Surrogate-model predictions

Formula & Space group & System & Functional & Remark & Result \\
\hline
α-alumina & R$\bar{3}$c, #167 & lithium on the aluminum site complexed with indium on the aluminum site (Li$_\text{Al}$–In$_\text{Al}$) & ML-estimated HSE & shallow levels aren't counted & E$_{CBM}$ - E(2-/-) 6.53 eV \\
monoclinic hafnium oxide & P2$_{1}$/c, #14 & nitrogen interstitial defect complexed with lithium on the hafnium site (N$_\text{i}$–Li$_\text{Hf}$) & ML-estimated HSE & - & pair binding energy for (Li$_\text{Hf}$–N$_\text{i}$)$^{6-}$ from Li$_\text{Hf}^{3-}$ + N$_\text{i}^{3-}$ (energy released on pairing) -1.32 eV \\
bromellite (beryllium oxide) & - & fluorine interstitial defect complexed with cadmium on the beryllium site (F$_\text{i}$–Cd$_\text{Be}$) & ML-estimated HSE & - & pair binding energy for Fermi energy at the conduction band edge (energy released on pairing) 0.01 eV \\
diamond (carbon) & - & beryllium interstitial defect complexed with platinum at a substitutional site (Be$_\text{i}$–Pt$_\text{C}$) & ML-HSE & shallow levels aren't counted & E$_{CBM}$ - E(2-/-) 0.09 eV \\
wurtzite aluminum nitride & P6$_{3}$mc, #186 & bromine on the nitrogen site complexed with bromine on the nitrogen site (Br$_\text{N}$–Br$_\text{N}$) & surrogate HSE & shallow levels aren't counted & E$_{CBM}$ - E(0/2+) 1.31 eV \\
4H-silicon carbide & P6$_{3}$mc, #186 & magnesium on the carbon site complexed with gold on the carbon site (Mg$_\text{C}$–Au$_\text{C}$) & ML-predicted HSE & shallow levels aren't counted & E(2+/3+) - E$_{VBM}$ 0.11 eV \\
cubic yttrium oxide & - & vanadium interstitial defect complexed with a cobalt interstitial defect & ML-estimated HSE & shallow levels aren't counted & E$_{CBM}$ - E(2+/3+) 2.72 eV \\
zinc oxide & - & boron replacing zinc neighboring copper replacing zinc & ML-HSE & - & pair binding energy for (B$_\text{Zn}$–Cu$_\text{Zn}$)$^{0}$ from B$_\text{Zn}^{+}$ + Cu$_\text{Zn}^{0}$ + e⁻ (energy released on pairing) 0.51 eV \\
zincblende gallium arsenide & - & copper interstitial defect complexed with sulfur on the arsenic site (Cu$_\text{i}$–S$_\text{As}$) & ML-HSE & shallow levels aren't counted & E(0/2+) - E$_{VBM}$ 0.87 eV \\
monoclinic ZrO2 & P21/c & Be on Zr's site next to Nb on Zr's site & surrogate HSE & shallow levels aren't counted & E(2-/-) - E$_{VBM}$ 4.26 eV \\
molybdenite (molybdenum disulfide) & P6$_{3}$/mmc, #194 & titanium on the molybdenum site complexed with lithium on the molybdenum site (Ti$_\text{Mo}$–Li$_\text{Mo}$) & ML-HSE & - & pair binding energy for (Li$_\text{Mo}$–Ti$_\text{Mo}$)$^{2-}$ from Li$_\text{Mo}^{-}$ + Ti$_\text{Mo}^{-}$ (energy released on pairing) 0.44 eV \\
zincblende cadmium telluride & F$\bar{4}$3m, #216 & vacancy-assisted diffusion of substitutional oxygen on tellurium sites, -2 charge state & estimated r²SCAN & - & migration barrier 1.78 eV \\
zincblende indium phosphide & F$\bar{4}$3m, #216 & molybdenum hopping between interstitial positions, +2 charge state & ML-estimated r²SCAN & - & migration barrier 1.21 eV \\
diamond cubic Si & Fd-3m & S on Si's site next to interstitial Be & ML-predicted HSE & - & pair binding energy for Fermi energy at the conduction band edge (energy released on pairing) 1.2 eV \\
zincblende gallium antimonide & - & zinc on the gallium site complexed with chlorine on the antimony site (Zn$_\text{Ga}$–Cl$_\text{Sb}$) & estimated HSE & - & pair binding energy for (Cl$_\text{Sb}$–Zn$_\text{Ga}$)$^{+}$ from Cl$_\text{Sb}^{2+}$ + Zn$_\text{Ga}^{-}$ (energy released on pairing) 0.84 eV \\
wurtzite GaN & P63mc & O on N's site next to interstitial Be & ML-estimated HSE & - & pair binding energy for Fermi energy at the valence band edge (energy released on pairing) -1.23 eV \\